Estimates, from a fitted model

Columns: ML-estimated workfunction [eV]; ML-estimated bulk modulus K [GPa]; ML-estimated highest phonon frequency ω_max [cm-1]
Mo6S: 4.39 250 390
P21/c Cs2KRh(CO)6: 4.12 25 1995
CaRu6: 3.94 220 284
Nd(GaS2)3: 5.04 58 403
Ce7Sn6: 3.46 58 166
Nd0.05Li0.95: 2.87 13 355
SnH5OCl3Sb2: 4.79 14 2172
SnP2O6: 5.10 36 1240
Y2Hg5Se8: 5.24 43 223
La0.45Sr0.55B6: 2.62 170 1133
La2ZnSi2: 3.15 75 333
CoN0.1938C0.7752: 4.97 230 1071
LiBi(PSe3)2: 5.15 29 493
Zr0.99Hf0.01C0.91: 3.85 220 500
Ce0.5La0.5B6.09: 2.42 180 1244
Pnma TaGeAgO5: 5.59 100 982
Eu4V2C4Cl5: 3.23 46 809
Ti0.97Hf0.03: 4.20 100 228
ZnAg2C4S4O4: 5.39 19 1628
NaCaY3N4: 2.61 110 623
SmAgTe2: 4.93 45 150
TlGa3: 3.93 48 170
Ce0.3Nd0.7Pt5.87: 4.67 200 235
P4/nmm BaLiSF: 3.88 50 407